| Formula | Space group | Functional | Direct optical absorption coefficient α at λ = 589 nm [per μm] |
|---|---|---|---|
| HgCdTeS | P-4m2 | ML-r2SCAN+rVV10 shifted to the HSE06 gap | 10 |
| CaInGa3S7 | P2_1 | ML-r2SCAN shifted to the HSE06 gap | 0 |
| KLiNp3V2O15 | C2/c | ML-r2SCAN shifted to the HSE06 gap | 0 |
| SrMgTi2O6 | Cmcm | ML-r2SCAN shifted to the HSE06 gap | 0 |
| Li2VF4 | Imma | ML-r2SCAN+U shifted to the HSE06 gap | 0 |
| Li4V2Zn2P3N11 | P-1 | ML-r2SCAN shifted to the HSE06 gap | 0 |
| TlGaCl6 | C2 | ML-r2SCAN+rVV10 shifted to the HSE06 gap | 0 |
| SnV2WO8 | Cmmm | ML-r2SCAN shifted to the HSE06 gap | 1 |
| Cs2GdCl8 | C2/m | ML-r2SCAN+rVV10 shifted to the HSE06 gap | 0 |
| CsMg3ZnInCl12 | Pm | ML-r2SCAN+rVV10 shifted to the HSE06 gap | 0 |
| KRb3Rh4Se8 | P2_1/m | ML-r2SCAN shifted to the HSE06 gap | 17 |
| TlBi2Cl7 | P-1 | ML-r2SCAN+rVV10 shifted to the HSE06 gap | 0 |
| AgMg(SeF3)2 | C2/m | ML-r2SCAN shifted to the HSE06 gap | 9 |
| ZrSnGe2O7 | C2 | ML-r2SCAN shifted to the HSE06 gap | 0 |
| Cu2SnTe3 | Cc | ML-r2SCAN+rVV10 shifted to the HSE06 gap | 37 |
| Na2MgCl3F | Immm | ML-r2SCAN+U shifted to the HSE06 gap | 0 |
| Ce2Ti2MnO9 | C2/m | ML-r2SCAN+U shifted to the HSE06 gap | 4 |
| Rb3Sr2CaP3O12 | P3m1 | ML-r2SCAN shifted to the HSE06 gap | 0 |
| Ag4SiS4 | C2 | ML-r2SCAN+rVV10 shifted to the HSE06 gap | 1 |
| Al(NO3)2F | R-3 | ML-r2SCAN shifted to the HSE06 gap + SOC | 0 |
| Y2Co4PtO11 | Pna2_1 | ML-r2SCAN shifted to the HSE06 gap | 0 |
| Sb4O7 | P-1 | ML-r2SCAN shifted to the HSE06 gap | 0 |
| C2H6MnO6 | P21/c | ML-r2SCAN+U+rVV10 shifted to the HSE06 gap | 0 |
| Rb2Mg2Fe7O12 | P-42m | ML-r2SCAN+U shifted to the HSE06 gap | 0 |